compound  space group  method  electron band mass [m_e]
HfTaNbO6  C2  ML-r2SCAN+U  1.92
LaInTeS2  P-42m  ML-r2SCAN+rVV10  0.40